Estimates, from a fitted model

For each compound: ML-estimated static dielectric constant; ML-estimated elastic modulus E [gigapascals]; ML-estimated fundamental band gap [electronvolts]; ML-estimated highest zone-center phonon frequency [cm⁻¹]; ML-estimated ΔH_f [eV/atom]
KTa0.55Nb0.45O3 is 566 259 3.2 640 -2.88
Dy2GaCoO6 is 16.2 221 2.5 700 -2.87
Ti0.94Ru0.06O2 is 72 243 2.9 830 -3.16
YCd4Fe6BO16 is 19.9 138 2.2 880 -1.89
Cs2BaNb4O12 is 65 127 3.4 890 -2.89
NaBiMoWO8 is 25.8 81 3.0 950 -1.95
SrTbCdNiF12 is 6.3 63 3.2 640 -2.94
Sr4NdB3O10 is 11.0 97 5.8 1300 -3.23